Machine-learning estimates, not calculations

P63/mmc Al5C3N(0001) on P63mc ZnO(11-20) by surrogate r²SCAN+rVV10 → interfacial work of separation 1.6 J m-2